Estimates, from a fitted model

compound | ML-estimated thermal conductivity [W m⁻¹ K⁻¹]
BaFe$_{6}$Si$_{3}$SnS$_{15}$ | 1.30
Ga2Mn | 11.8
IrBiO | 6.3
Al$_{2}$MgSe$_{4}$ | 2.54
MgGeP$_{2}$ | 21.5
Al$_{5}$Sc$_{3}$O$_{12}$ | 10.8
Sr3InAs3 | 1.21
PtAgCuF$_{7}$ | 1.10
Ti1.1Mo0.9P | 15.0
W$_{2}$RbBrCl$_{12}$ | 0.85
AuP$_{2}$ | 2.69
Mg3AlGaAg3Sb5 | 1.37
BaMg4Se5 | 1.66
Be$_{0.02}$Cd$_{0.98}$Te | 3.26
Cs$_{3}$Bi$_{2}$I$_{5.94}$Br$_{0.06}$Cl$_{3}$ | 0.199
CdAg2SnSe4 | 0.80
MoBe$_{1.88}$Ni$_{0.12}$ | 32.3
Cu$_{2}$RbS$_{2}$ | 4.06
RbNdS2O8 | 1.76
PbRh$_{3}$ (Pm-3m) | 21.7
K$_{3}$AsS$_{4}$ | 1.23
Hf$_{2}$Ba$_{5}$F$_{18}$ | 1.61
F$_{11}$Mg$_{4}$Rb$_{3}$ | 3.22
CsZnF3 | 2.01
MnPTe$_{3}$ | 3.39
Cu3NbS3.46Se0.54 | 2.82
AlLa$_{3}$O$_{6}$ | 2.98
SrCa2Hf6NiBi4 | 3.44
CoTiP | 11.1
ZnAl$_{4}$Se$_{7}$ | 2.13
Pd$_{2}$Ag$_{3}$Tl$_{10}$Cl$_{17}$ | 0.325
NiGdSb (F-43m) | 2.63